Neural-network predictions (not first-principles results)

## F-43m GaSb(110) on P42/mnm MoO2(100)
ML-r2SCAN+rVV10 results
remark: this method failed a lab check
interfacial work of separation: 0.67 J m-2

## amorphous ZrMgMoB (atomic ratio Zr:Mg:Mo:B = 65:10:9:16)
ML-r2SCAN results
remark: a learned potential made the glass; the modulus is about 15% above a fully relaxed glass's
E: 83 GPa

## CsYF4 [Pbam], (201) surface, from the bulk band edges
ML-r2SCAN results
ionization energy: 8.23 eV

## BIr2 [Immm], (132) surface
ML-RPBE results
ΔE_H (RPBE): -0.37 eV

## Al6 Mn2 Pd11 Sn1 [P2/c, #13], (001)-oriented surface
ML-r2SCAN results
vacuum work function: 4.56 eV

## amorphous Si–Al–Sr–O–N (18.2 at.% Si, 15.9 at.% Al, 3.8 at.% Sr, 58.4 at.% O and 3.7 at.% N)
ML-HSE06 results
remark: a learned potential made the glass
predicted band gap (tail states included): 4.92 eV

## Ba8 Bi3 P1 Se2 [P2₁/m, #11], neutral vacant Se site (Vac_Se), at the Se-rich extreme
ML-r2SCAN results
E_form: 4.86 eV

## ordered MgTe₀.₅Se₀.₅ [R3m, #160], Sn dopant on a Se site (Sn_Se)
an ML model of the study of a defect (r2SCAN+rVV10, against HSE06's band edges) results
remark: further charges may be stable
defect formation energy for a midgap Fermi level, minimized over the allowed atomic chemical potentials: 2.31 eV

## Ge1 Se4 Sr1 Zn1 [Ama2, #40]
ML-r2SCAN+rVV10 results
electron effective mass: 0.47 mₑ

## Al3 Ir3 Mg5 Ni1 [Pm3̄m, #221]
ML-r2SCAN results
mean linear CTE at room temperature: 11.1 ppm/K

## Cl6 I15 In2 Mg12 N3 [P1̄, #2]
ML-r2SCAN+rVV10 results
effective hole mass: 2.89 mₑ

## largely disordered OsAl/a-HfO₂ stack, with 7 O/nm² at the interface
ML-r2SCAN results
remark: a learned potential made the glass; this method failed a lab check
effective work function: 4.22 eV

## 1L-ZrS₃ supported on Ag (110)
ML-r2SCAN+rVV10 results
unrelaxed work of separation W_sep: 0.76 J m-2

## Yb4Zr2Os2Rh2O15 [P1], neutral O vacancy, O-rich
ML-r2SCAN results
E_form: 3.86 eV

## Ti₃Cu/a-Al₂O₃ stack
ML-r2SCAN results
remark: a learned potential made the glass
unrelaxed work of separation: 3.44 J m-2

## C3 Sc1 Ta3 [R3m, #160], (112̄0)-oriented surface
ML-r2SCAN results
surface formation energy: 2.73 J m-2

## LiIn5Se8 [Pmma], Mg on Li's site
ML-HSE06 results
remark: further charges may be stable
trap level E_t − E_v (+/0): 1.12 eV

## ordered Ge₀.₅Si₀.₅S₂ [I222, #23]
ML-r2SCAN results
electron effective mass: 0.85 mₑ

## CaCe2O4 [Cmcm]
ML-PBEsol results
E_f: -3.23 eV/atom

## Ac1 Cl1 F1 [P6₃mc, #186]
ML-r2SCAN+rVV10 results
bulk modulus: 43.7 GPa

## Ni₃Mo/a-ZrO₂ stack
ML-r2SCAN results
remark: a learned potential made the glass; this method failed a lab check
effective work function: 4.35 eV

## F2 H4 Ni4 O5 [P4/mbm, #127]
ML-r2SCAN+U results
bulk modulus: 104 GPa

## Ba1 Mn1 Ru1 Sb2 [I4̄m2, #119]
ML-r2SCAN results
predicted VBM–CBM gap: 0.00 eV

## amorphous Zr₃₁.₁Al₂.₇O₆₆.₂
ML-r2SCAN+rVV10 results
remark: a learned potential made the glass
density: 5.38 g/cm^3